Estimates, from a fitted model

As a reference point, In0.539Nb3Te3.6Se0.4 (space group P6_3/m, #176) has an ML-estimated bulk modulus of 58 GPa.
As a reference point, Sr2NiBr2Co2Se2 has an ML-estimated bulk modulus of 32.6 GPa.
As a reference point, OsC2 has an ML-estimated bulk modulus of 389 GPa.
As a reference point, ordered Sn0.5Ge0.5S2 has an ML-estimated bulk modulus of 14.0 GPa.
As a reference point, H4BCuFO4 has an ML-estimated bulk modulus of 35.9 GPa.
As a reference point, Fe5Y3As4O21 has an ML-estimated bulk modulus of 126 GPa.
As a reference point, RuCo3 has an ML-estimated bulk modulus of 193 GPa.
As a reference point, PrO6 has an ML-estimated bulk modulus of 20.5 GPa.